Surrogate-model predictions

{"formula": "cubic silicon (110)/cubic rubidium bromide (110) junction", "xc": "ML-estimated r2SCAN+rVV10", "work of separation [J/m²]": 0.35}
{"formula": "P-31m Ta2N(0001) on Pnnm In4Te3(010)", "xc": "ML-estimated r2SCAN+rVV10", "remark": "this method failed a lab check: work of separation", "work of separation [J/m²]": 2.24}
{"formula": "tetragonal TaMoN (001)/cubic cesium auride (100) junction", "xc": "ML-estimated r2SCAN+rVV10", "remark": "this method failed a lab check: work of separation", "work of separation [J/m²]": 0.9}
{"formula": "tetragonal BaZrN2 (001)/tetragonal NaMgAs (001) junction", "xc": "ML-estimated r2SCAN+rVV10", "work of separation [J/m²]": 1.16}
{"formula": "orthorhombic Cu3Al (100)/tetragonal chromium dioxide (110) junction", "xc": "ML-estimated r2SCAN+rVV10", "work of separation [J/m²]": 2.09}
{"formula": "tantalum nitride (10-10) [P-6m2]/cubic iridium (100) junction", "xc": "ML-estimated r2SCAN+rVV10", "work of separation [J/m²]": 3.09}
{"formula": "Pm-3m HoRh(100) on Pm-3m NbO(100)", "xc": "ML-estimated r2SCAN+rVV10", "work of separation [J/m²]": 4.17}
{"formula": "cubic YNi2 (100)/cubic calcium telluride (100) junction", "xc": "ML-estimated r2SCAN+rVV10", "remark": "this method failed a lab check: work of separation", "work of separation [J/m²]": 1.12}